Surrogate-model predictions for known or invented materials:

With ML-r2SCAN+rVV10 with HSE06 band edges, we obtain for HfSe2 monolayer supported on TiN(100) (remark: this method failed a lab check) an electron Schottky barrier of 0.1 eV.
Calculations on monolayer MoSSe (Se side down) on Pb(110) with ML-r2SCAN+rVV10 with HSE06 band edges (remark: this method failed a lab check) yield an electron Schottky barrier of 0.6 eV.
Calculations on monolayer InSe on Cd(10-10) with ML-r2SCAN+rVV10 with HSE06 band edges (remark: this method failed a lab check) yield an electron Schottky barrier of 0.1 eV.
With ML-r2SCAN+rVV10 with HSE06 band edges, we obtain for WSe2 monolayer supported on 1T-TaS2 (remark: this method failed a lab check) an electron Schottky barrier of 1.5 eV.
With ML-r2SCAN+rVV10 with HSE06 band edges, we obtain for α-In2Se3 monolayer (tetrahedral In down) supported on Mg(0001) (remark: this method failed a lab check) an electron Schottky barrier of 0.1 eV.
With ML-r2SCAN+rVV10 with HSE06 band edges, we obtain for SnS monolayer supported on Pb(100) (remark: this method failed a lab check) an electron Schottky barrier of 0.8 eV.
Calculations on SnS monolayer supported on Cu(111) with ML-r2SCAN+rVV10 with HSE06 band edges (remark: this method failed a lab check) yield an electron Schottky barrier of 0.9 eV.
Calculations on PtS2 monolayer supported on VTe2 with ML-r2SCAN+rVV10 with HSE06 band edges (remark: this method failed a lab check) yield an electron Schottky barrier of 0.7 eV.
With ML-r2SCAN+rVV10 with HSE06 band edges, we obtain for monolayer MoTe2 on Au(110) (remark: this method failed a lab check) an electron Schottky barrier of 0.5 eV.
With ML-r2SCAN+rVV10 with HSE06 band edges, we obtain for PtSe2 monolayer supported on VS2 (remark: this method failed a lab check) an electron Schottky barrier of 1.2 eV.
Calculations on PdSe2 monolayer supported on HfSiS with ML-r2SCAN+rVV10 with HSE06 band edges (remark: this method failed a lab check) yield an electron Schottky barrier of 1.0 eV.
Calculations on ZrNCl monolayer supported on Cd(0001) with ML-r2SCAN+rVV10 with HSE06 band edges (remark: this method failed a lab check) yield an electron Schottky barrier of 0.1 eV.
Calculations on ZrS2 monolayer supported on Ir(111) with ML-r2SCAN+rVV10 with HSE06 band edges (remark: this method failed a lab check) yield an electron Schottky barrier of 0.7 eV.
Calculations on ZrSe3 monolayer supported on Pt3Sn(111) with ML-r2SCAN+rVV10 with HSE06 band edges (remark: this method failed a lab check) yield an electron Schottky barrier of 0.3 eV.
With ML-r2SCAN+rVV10 with HSE06 band edges, we obtain for HfS2 monolayer supported on RhTe2 (remark: this method failed a lab check) an electron Schottky barrier of 0.3 eV.
Calculations on monolayer InSe on ZrSiTe with ML-r2SCAN+rVV10 with HSE06 band edges (remark: this method failed a lab check) yield an electron Schottky barrier of 0.9 eV.